Estimated by a model fitted to DFT

When the monoclinic Ti8Se3 (001)/cubic Ni (100) interface is calculated with surrogate r²SCAN+rVV10, the work per unit area to separate the interface into two free surfaces is 4.3 J/m^2.
When Al-terminated Nb2AlC (0001) with a Ca (111) overlayer is calculated with surrogate r²SCAN+rVV10 (remark: this method has passed no lab check, and failed one on pairs that react), the reversible work per unit area to separate the interface into two free surfaces is 1.8 J/m^2.
When the orthorhombic Ag3PS4 (100)/triclinic HfZrO4 (101) [baddeleyite (-101)] interface is calculated with surrogate r²SCAN+rVV10, the work per unit area to separate the interface into two free surfaces is 0.8 J/m^2.
When I4/mmm K2UO4(001) on Ima2 Ba2In2O5(100) is calculated with surrogate r²SCAN+rVV10, the work per unit area to separate the interface into two free surfaces is 0.9 J/m^2.
We ran surrogate r²SCAN+rVV10 on the tetragonal ZrH2 (112)/cubic HfB12 (100) interface and found that its work per unit area to separate the interface into two free surfaces is 3.4 J/m^2.
When the cubic NbC (100)/tetragonal Zr2Ni (101) interface is calculated with surrogate r²SCAN+rVV10, the work per unit area to separate the interface into two free surfaces is 3.3 J/m^2.
When the tetragonal MnPd (110)/monoclinic NbSe3 (10-1) interface is calculated with surrogate r²SCAN+rVV10, the work per unit area to separate the interface into two free surfaces is 1.3 J/m^2.
We ran surrogate r²SCAN+rVV10 on the cubic ZrN (100)/orthorhombic VB (010) interface and found that its work per unit area to separate the interface into two free surfaces is 2.9 J/m^2.
We ran surrogate r²SCAN+rVV10 on the trigonal Ti6O (10-10)/cubic Mo3Ge (100) interface and found that its work per unit area to separate the interface into two free surfaces is 4.9 J/m^2.
When the hexagonal Ti2AlN (0001)/cubic PtIn2 (110) interface is calculated with surrogate r²SCAN+rVV10, the work per unit area to separate the interface into two free surfaces is 3.5 J/m^2.
We ran surrogate r²SCAN+rVV10 on the orthorhombic ZrSi2 (010)/tetragonal Cu2ZnGeS4 (001) interface (remark: this method failed a lab check: work of separation) and found that its work per unit area to separate the interface into two free surfaces is 2 J/m^2.
We ran surrogate r²SCAN+rVV10 on F-43m AlAs(110) on Ibam SiS2(110) and found that its work per unit area to separate the interface into two free surfaces is 0.2 J/m^2.
We ran surrogate r²SCAN+rVV10 on Ca-terminated CaZrO3 (010) with a Ba (110) overlayer (remark: this method failed a lab check: a work of adhesion's change between two substrates) and found that its reversible work per unit area to separate the interface into two free surfaces is 0.8 J/m^2.
When the hexagonal Ti3Al (10-10)/orthorhombic Co2Si (100) interface is calculated with surrogate r²SCAN+rVV10, the work per unit area to separate the interface into two free surfaces is 5.5 J/m^2.
We ran surrogate r²SCAN+rVV10 on the tetragonal TbPO4 (100)/orthorhombic Ca3GeO (121) interface and found that its work per unit area to separate the interface into two free surfaces is 1.2 J/m^2.
When the orthorhombic TiGe2 (111)/rhombohedral MoB2 (10-14) interface is calculated with surrogate r²SCAN+rVV10, the work per unit area to separate the interface into two free surfaces is 2.5 J/m^2.
When the hexagonal Pt2Si3 (0001)/tetragonal IrO2 (101) interface is calculated with surrogate r²SCAN+rVV10, the work per unit area to separate the interface into two free surfaces is 3.1 J/m^2.
When the hexagonal NbN (10-10)/tetragonal SrNb4O6 (001) interface is calculated with surrogate r²SCAN+rVV10, the work per unit area to separate the interface into two free surfaces is 2.1 J/m^2.
When the cubic PaN (111)/rhombohedral InSe (0001) interface is calculated with surrogate r²SCAN+rVV10 (remark: this method failed a lab check: work of separation), the work per unit area to separate the interface into two free surfaces is 2.1 J/m^2.
When the tetragonal CaZnF4 (101)/tetragonal CaWO4 (101) interface is calculated with surrogate r²SCAN+rVV10, the work per unit area to separate the interface into two free surfaces is 1.8 J/m^2.
We ran surrogate r²SCAN+rVV10 on P4/mmm Sr2Nb5O9(001) on Fm-3m Rh(100) and found that its work per unit area to separate the interface into two free surfaces is 2.2 J/m^2.
When the trigonal Ti2O (0001)/orthorhombic ThSe2 (001) interface is calculated with surrogate r²SCAN+rVV10 (remark: this method failed a lab check: work of separation), the work per unit area to separate the interface into two free surfaces is 2.6 J/m^2.
We ran surrogate r²SCAN+rVV10 on the cubic LaRh2 (100)/tetragonal Ir3Si (110) interface and found that its work per unit area to separate the interface into two free surfaces is 4.9 J/m^2.
When the cubic LuRh2 (100)/cubic YP (100) interface is calculated with surrogate r²SCAN+rVV10, the work per unit area to separate the interface into two free surfaces is 2.3 J/m^2.